Estimates from a network trained on simulations for materials that may not exist (not calculations)

ML-r2SCAN gives Sc6RuBi2 (P-62m) a ρλ figure of merit along the worst transport axis of 47.8 ×10⁻¹⁶ Ω m².

ML-r2SCAN predicts that hexagonal AlAu2Zn3 (P6/mmm, hexagonal) has a ρλ figure of merit along the worst transport axis of 16.5 ×10⁻¹⁶ Ω m².

ML-r2SCAN gives Pr3Ga4Ge2 (P-62m) a ρλ figure of merit along the worst transport axis of 39.1 ×10⁻¹⁶ Ω m².

ML-r2SCAN gives tetragonal TaWCo6 (P4/mmm, tetragonal) a ρλ figure of merit along the worst transport axis of 18.1 ×10⁻¹⁶ Ω m².

ML-r2SCAN gives tetragonal W2Pd9Pt (P4/mmm, tetragonal) a ρλ figure of merit along the worst transport axis of 48.8 ×10⁻¹⁶ Ω m².

ML-r2SCAN gives RuIrB2 (P-6m2) a ρλ figure of merit along the worst transport axis of 15.4 ×10⁻¹⁶ Ω m².

ML-r2SCAN gives ScNi2Ge3 (I4/mmm) a ρλ figure of merit along the worst transport axis of 28.7 ×10⁻¹⁶ Ω m².

ML-r2SCAN predicts that tetragonal BaLaTi2CoN3 (P42/mmc, tetragonal) has a ρλ figure of merit along the worst transport axis of 114 ×10⁻¹⁶ Ω m².

ML-r2SCAN gives CaInAgPRh (I4mm) a ρλ figure of merit along the worst transport axis of 23.1 ×10⁻¹⁶ Ω m².

ML-r2SCAN gives tetragonal Mg2Ir5Ti2 (P4/mmm, tetragonal) a ρλ figure of merit along the worst transport axis of 19.5 ×10⁻¹⁶ Ω m².

ML-r2SCAN gives orthorhombic ScYNi10 (Pmmm, orthorhombic) a ρλ figure of merit along the worst transport axis of 13.7 ×10⁻¹⁶ Ω m².

ML-r2SCAN predicts that monoclinic Pd2Te3 (C2/m, monoclinic) has a ρλ figure of merit along the worst transport axis of 23.6 ×10⁻¹⁶ Ω m².

ML-r2SCAN predicts that orthorhombic Ca2PdGeGa2 (Fmmm, orthorhombic) has a ρλ figure of merit along the worst transport axis of 32.5 ×10⁻¹⁶ Ω m².

ML-r2SCAN predicts that tetragonal Pt5BaSi (P4/mmm, tetragonal) has a ρλ figure of merit along the worst transport axis of 21.2 ×10⁻¹⁶ Ω m².

ML-r2SCAN predicts that ScPd2Al2 (C2/m) has a ρλ figure of merit along the worst transport axis of 25.7 ×10⁻¹⁶ Ω m².

ML-r2SCAN predicts that P2MgPt2Ga3 (Cm) has a ρλ figure of merit along the worst transport axis of 46.9 ×10⁻¹⁶ Ω m².

ML-r2SCAN predicts that VRuP (P-62m) has a ρλ figure of merit along the worst transport axis of 40.9 ×10⁻¹⁶ Ω m².

ML-r2SCAN predicts that Mn3AgSn9BiAu8 (P4/mmm) has a ρλ figure of merit along the worst transport axis of 24.6 ×10⁻¹⁶ Ω m².

ML-r2SCAN gives tetragonal K2Pd4Ga3Mn (P-4m2, tetragonal) a ρλ figure of merit along the worst transport axis of 43.1 ×10⁻¹⁶ Ω m².

ML-r2SCAN predicts that rhombohedral Zn2Ru3Pd6 (R-3m, rhombohedral) has a ρλ figure of merit along the worst transport axis of 18.6 ×10⁻¹⁶ Ω m².

ML-r2SCAN gives orthorhombic Ba2Rh5Si4 (Cmmm, orthorhombic) a ρλ figure of merit along the worst transport axis of 39.8 ×10⁻¹⁶ Ω m².

ML-r2SCAN gives tetragonal MoRu6Zn (P4/mmm, tetragonal) a ρλ figure of merit along the worst transport axis of 10.3 ×10⁻¹⁶ Ω m².

ML-r2SCAN gives orthorhombic Ba2AuCd5 (Amm2, orthorhombic) a ρλ figure of merit along the worst transport axis of 28.7 ×10⁻¹⁶ Ω m².

ML-r2SCAN+rVV10 predicts that monoclinic InGaSn2BiAs (C2, monoclinic) has a ρλ figure of merit along the worst transport axis of 360 ×10⁻¹⁶ Ω m².

ML-r2SCAN predicts that hexagonal La10Al3As3 (P-62m, hexagonal) has a ρλ figure of merit along the worst transport axis of 49.1 ×10⁻¹⁶ Ω m².

ML-r2SCAN gives orthorhombic V2Fe (Fmmm, orthorhombic) a ρλ figure of merit along the worst transport axis of 11.7 ×10⁻¹⁶ Ω m².

ML-r2SCAN gives Sm8TiIr4Pd3C4 (P4mm) a ρλ figure of merit along the worst transport axis of 44.5 ×10⁻¹⁶ Ω m².

ML-r2SCAN predicts that triclinic Zn15Ni4Mo3Pt2 (P-1, triclinic) has a ρλ figure of merit along the worst transport axis of 30.5 ×10⁻¹⁶ Ω m².

ML-r2SCAN gives orthorhombic SrPd2Bi (Pmmn, orthorhombic) a ρλ figure of merit along the worst transport axis of 83 ×10⁻¹⁶ Ω m².

ML-r2SCAN predicts that rhombohedral Sc2PdSn16 (R3m, rhombohedral) has a ρλ figure of merit along the worst transport axis of 36.0 ×10⁻¹⁶ Ω m².

ML-r2SCAN predicts that orthorhombic Au4SiBi (Cmcm, orthorhombic) has a ρλ figure of merit along the worst transport axis of 24.4 ×10⁻¹⁶ Ω m².

ML-r2SCAN predicts that trigonal Y3Sr12Co (P31, trigonal) has a ρλ figure of merit along the worst transport axis of 89 ×10⁻¹⁶ Ω m².